pyrite-type rhodium ditelluride by ML-r2SCAN+rVV10 => elastic shear modulus 51 GPa
Lu2GaS in Cmcm by ML-r2SCAN+rVV10 => elastic shear modulus 61 GPa
Ir2 Pd1 Zn1 in I4/mmm by ML-r2SCAN => elastic shear modulus 98 GPa
O7 Si2 V2 in P-1 by ML-r2SCAN => elastic shear modulus 80 GPa
Bi2 C1 Y6 in Fm-3m by ML-r2SCAN => elastic shear modulus 31 GPa
Al1 La2 Mg2 Pd2 Ti1 in Cmmm by ML-r2SCAN => elastic shear modulus 26 GPa
Ra1 Se2 Si2 Te3 in Fd-3m by ML-r2SCAN+rVV10 => elastic shear modulus 12 GPa
VTaGe4 in P4/mmm by ML-r2SCAN => elastic shear modulus 113 GPa
In2 K1 Na1 Nb1 O9 Sb1 in P-1 by ML-r2SCAN => elastic shear modulus 37 GPa
Be1 Mg1 N1 P3 Sn2 in Cmm2 by ML-r2SCAN => elastic shear modulus 47 GPa
In2 Sr3 in R-3 by ML-r2SCAN => elastic shear modulus 12 GPa
C4H10N3O5As in P-1 by ML-r2SCAN+rVV10 => elastic shear modulus 8 GPa
As2 Ba2 Mg1 in P-3m1 by ML-r2SCAN+rVV10 => elastic shear modulus 20 GPa
Ca2ZnSb in Amm2 by ML-r2SCAN+rVV10 => elastic shear modulus 31 GPa
Ba2 Mn2 O1 P2 in P-1 by ML-r2SCAN => elastic shear modulus 34 GPa
C3 Sc3 Ti1 in Cmcm by ML-r2SCAN => elastic shear modulus 87 GPa
Co1 Ru4 Sc5 in P4/mmm by ML-r2SCAN => elastic shear modulus 60 GPa
Ca1 In1 Sr1 Zn1 in F-43m by ML-r2SCAN => elastic shear modulus 20 GPa
SrZr4NiRuO7 in P-31c by ML-r2SCAN => elastic shear modulus 72 GPa
Al2 Fe1 Te1 in P4/nmm by ML-r2SCAN => elastic shear modulus 19 GPa
Ag1 In1 Mg1 Se3 in C222_1 by ML-r2SCAN+rVV10 => elastic shear modulus 14 GPa
Co8 Ir2 Mn5 Si5 in I4/m by ML-r2SCAN => elastic shear modulus 120 GPa
Bi1 Si1 Ta6 in Pm-3 by ML-r2SCAN => elastic shear modulus 70 GPa
Al2 Ga3 Ni4 in P-3m1 by ML-r2SCAN => elastic shear modulus 61 GPa
As4 Ba3 Br4 Hg1 in P-3 by ML-r2SCAN+rVV10 => elastic shear modulus 13 GPa
Na4 Ni1 O6 Po1 in P-1 by ML-r2SCAN+U => elastic shear modulus 51 GPa
Al1 Bi4 Ni1 Pd3 Rh3 in P6_3/mmc by ML-r2SCAN+rVV10 => elastic shear modulus 35 GPa
Co1 Cr1 Si2 Y1 in P4/nmm by ML-r2SCAN => elastic shear modulus 83 GPa
Ga6 Hf1 Sc1 in I4mm by ML-PBEsol => elastic shear modulus 60 GPa
Cs2Am3Ir3O11 in C2/m by ML-r2SCAN+U+rVV10 => elastic shear modulus 39 GPa
Hf4 N1 Si1 in R-3m by ML-r2SCAN => elastic shear modulus 77 GPa
Sr3Bi2 in R-3c by ML-r2SCAN+rVV10 => elastic shear modulus 12 GPa